Machine-learning estimates, not calculations

| Formula | Functional | Remark | W_sep [J/m²] |
|---|---|---|---|
| Ce(111) on Ta2C(0001) (anti-CdI2 structure) | ML-predicted r²SCAN+rVV10 | this method has passed no lab check, and failed one on pairs that react | 3.61 |